Rough figures, taken from calculations and perturbed at random

When the nearest-neighbour pair of W on the Hf sublattice and the O monovacancy in monoclinic HfO2 is calculated with approximate HSE06 (remark: some electrons of W_Hf–v_O(-3) may be the host's own), the ε(-2/-3) referenced to the valence band edge is 4.98 eV.
When the first-neighbour pair formed by one Hf atom in place of a host Al atom and the N_O substitutional defect in sapphire (Al2O3) is calculated with approximate HSE06, the ε(0/-1) referenced to the valence band edge is 7.19 eV.
We ran approximate HSE06 on substitutional Mg on the Al sublattice diffusing with a Al vacancy in charge state -4 in wurtzite AlN (remark: The guest and the vacancy have formal charges of one sign, so they may repel, and be kept together only by the definition) and found that its long-range migration barrier (within the (0 0 1) plane) is 2.45 eV.
We ran approximate HSE06 on C on O's site in α-quartz SiO2 and found that its ε(0/-1) measured down from the conduction band edge is 3.04 eV.
When the F_O substitutional defect and one W atom in place of a host Hf atom side by side in HfZrO4 (Pc) (an ordered alloy) is calculated with approximate HSE06 (remark: some electrons of F_O–W_Hf(-5) may be the host's own; F_O–W_Hf(-5) may not be converged; some electrons of W_Hf(-4) may be the host's own), the complex binding energy, F_O(-1) + W_Hf(-4) → F_O–W_Hf(-5) is 1.08 eV.
When the B_Si-Si_Hf complex in hafnon, HfSiO4 is calculated with approximate HSE06, the binding energy (positive if they attract) (between neutral defects) is 1.19 eV.
When a single O atom replacing Se next to interstitial H in 2H-WSe2 (P63/mmc) is calculated with approximate HSE06, the binding energy (attraction positive) for O_Se(0) + H_i(0) + e⁻ → O_Se–H_i(-1) is -0.14 eV.
We ran approximate HSE06 on a nearest-neighbor pair of Mg on the C site and As on the C site in C (Fd-3m) and found that its binding energy associated with As_C(+1) + Mg_C(0) → As_C–Mg_C(+1) is 2.72 eV.